Approximate values from a learned model for possibly hypothetical materials

crystal & functional & remark & work per unit area to separate the interface without relaxation [J/m2] \\
\hline
crystalline TiVC2 electrode on amorphous ZrO2 & ML-r2SCAN meta-GGA & a learned potential made the glass & 1.5 \\
Ta3Sr electrode on amorphous Al2O3 & ML-r2SCAN meta-GGA & a learned potential made the glass & 2.1 \\
AlNb electrode on amorphous ZrO2, interfacial oxygen 7 nm⁻² & ML-r2SCAN meta-GGA & a learned potential made the glass & 2.9 \\
YW on amorphous Al2O3 & ML-r2SCAN meta-GGA & a learned potential made the glass & 3.2 \\
AlNb electrode on amorphous HfO2 & ML-r2SCAN meta-GGA & a learned potential made the glass & 2.2 \\
InTa electrode on amorphous Al2O3 & ML-r2SCAN meta-GGA & a learned potential made the glass & 0.5 \\
AlSc on amorphous Al2O3 with 2 O/nm² between them & ML-r2SCAN meta-GGA & a learned potential made the glass & 2.9 \\
TlRu electrode on amorphous ZrO2 & ML-r2SCAN meta-GGA & a learned potential made the glass & 0.3 \\
crystalline HfNbC2 electrode on amorphous Al2O3, interfacial oxygen 2 nm⁻² & ML-r2SCAN meta-GGA & a learned potential made the glass & 3.0 \\
HfGa electrode on amorphous ZrO2 & ML-r2SCAN meta-GGA & a learned potential made the glass & 2.8 \\
crystalline Hf3AlN4 electrode on amorphous Al2O3 & ML-r2SCAN meta-GGA & a learned potential made the glass & 1.6 \\
Al3Ba electrode on amorphous Al2O3 & ML-r2SCAN meta-GGA & a learned potential made the glass & 1.4 \\